Estimates, from a fitted model

ML-estimated high-frequency dielectric constant
Hg2PdBr6: 4.7
V2AgO5: 6.0
KSrH3: 3.0
NaPrP4O12 [P21/c]: 2.6
TmRbCr4O14 [P21/c]: 3.8
Cl8EuW: 3.7
MgFe2S4: 8
La0.99MnAsPt0.01O: 8
KSrF3 [Pm-3m]: 1.9
P6Rh4S6O33: 3.3
Ba2Mn3I4Br6: 3.8
Al0.23In0.0194C0.0006Ga0.75N [P63mc]: 4.8
EuCr6O10: 5.8
Y2NiO4: 4.3
SnZr2O6 [R3]: 4.4
In3AsP2: 10
Rb0.25Cs0.75I [Pm-3m]: 3.0
Co(BF4)F: 1.9
MgO11Ta4: 4.6
Al0.79Ga0.21Sb: 11
Bi3PO7: 4.7
La4Ir2O11: 8
AlPS2 [I-42d]: 5.8
CoSc2O4: 4.0
CoSiTe3 [R-3]: 14
AsF3: 2.3
Li0.25Cs0.75F: 2.2
MoBr6: 6.1
Nd3SiCl3O5: 3.7
Li4Sn3P4Se16: 7.2
K3Ca3Mg15Sb12As: 9
LaSe2F5: 2.9